Machine-learning estimates, not calculations

We ran ML-HSE06 on the P_C-N_i pair in 3C-SiC and found that its energy gain upon P_C(+1) + N_i(0) → P_C–N_i(+1) is -0.4 eV.

When a complex of substitutional carbon on the oxygen sublattice and titanium substituting for aluminum in θ-Al2O3 is calculated with surrogate HSE06, the E_B (neutral) is 1.32 eV.

When a complex of an extra Cr atom between lattice sites and the Li interstitial at nearest-neighbour separation in monoclinic HfO2 is calculated with ML-predicted HSE06 (remark: shallow levels aren't counted), the E(+3/+2) − E_VBM is 2.65 eV.